1L h-BN/NiSi$_2$(110) interface by ML-r2SCAN+rVV10 with HSE06 band edges (remark: this method failed a lab check) -> electron injection barrier 3.4 eV